Machine-learning estimates, not calculations

Compound  Functional  Remark  Work of separation [J/m²]
monoclinic HgCdO2 (11-1) with a cubic Ba3SnO (100) overlayer  ML-r2SCAN+rVV10  this method failed a lab check: work of separation  2.19
cubic GaP (110) with a cubic LaMg (110) overlayer  ML-r2SCAN+rVV10  this method failed a lab check: work of separation  2.31